These calculated values have been blurred a little, so none is exact.

The approximate HSE06 data give the ΔE_seg (In0.5Ga0.5P bulk → interface) for antimony substituted for arsenic or phosphorus at the interface between In0.5Ga0.5P and the GaAs(001) substrate (1.56×10¹⁴ per cm²) as -0.15 eV.
Going by approximate r2SCAN, the ΔE_seg (Si0.5Ge0.5 bulk → interface) for In substituting for Ge or Si at the Si0.5Ge0.5/Si(111) heterointerface (0.65×10¹⁴ per cm²) (remark: the alloy is an ordered stand-in) should be 0.06 eV.
The table lists the approximate r2SCAN ΔE_seg (Si0.75Ge0.25 bulk → interface) for F as an interstitial at the interface of Si on Si0.75Ge0.25(001) (0.83×10¹⁴ per cm²) (remark: the alloy is an ordered stand-in) as about 0.00 eV.
Next is Li as an interstitial at the interface of Si0.5Ge0.5 on Si(001) (1.69×10¹⁴ per cm²) (remark: the alloy is an ordered stand-in), where approximate r2SCAN puts the ΔE_seg (Si0.5Ge0.5 bulk → interface) at about -0.05 eV.
For substitutional P on the N site at the AlN/GaN(0001) interface (2.85×10¹⁴ per cm²), the ΔE_seg (AlN bulk → interface) expected from approximate r2SCAN is about -1.46 eV.
The approximate HSE06 data give the segregation energy from bulk Si for Al in place of Ge or Si at the interface of Si0.5Ge0.5 on Si(110) (1.19×10¹⁴ per cm²) (remark: the alloy is an ordered stand-in) as -0.30 eV.
Using approximate r2SCAN, we find that the segregation energy from bulk Ge for the GaAs/Ge(001) heterojunction with Bi replacing an interfacial Ge atom (1.55×10¹⁴ per cm²) is about -0.16 eV.
The approximate HSE06 segregation energy from bulk Si for the GaP/Si(001) heterojunction with Se replacing an interfacial Si atom (1.69×10¹⁴ per cm²) is -0.18 eV.
Within approximate r2SCAN, the ΔE_seg (AlAs bulk → interface) for substitutional N on the As site at the AlAs/GaAs(001) interface (0.78×10¹⁴ per cm²) comes to about -0.1 eV.
For reference, the approximate HSE06 ΔE_seg (GaAs bulk → interface) for Si in place of Ga or In at the interface of In0.25Ga0.75As on GaAs(001) (1.56×10¹⁴ per cm²) is -0.07 eV.
Turning to interstitial F at the AlN/GaN(0001) interface (2.85×10¹⁴ per cm²), the approximate r2SCAN ΔE_seg (AlN bulk → interface) amounts to -0.18 eV.
If you need the segregation energy from bulk Si for Mg in place of Ge or Si at the interface of Ge on Si(001) (1.69×10¹⁴ per cm²), approximate r2SCAN gives -1.0 eV.
The approximate r2SCAN prediction for the ΔE_seg (GaAs bulk → interface) of aluminum substituted for gallium or indium at the interface between In0.25Ga0.75As and the GaAs(001) substrate (0.78×10¹⁴ per cm²) is -0.05 eV.
The ΔE_seg (AlAs bulk → interface) that approximate r2SCAN assigns to C in place of As at the interface of AlAs on GaAs(001) (1.56×10¹⁴ per cm²) is about -0.2 eV.
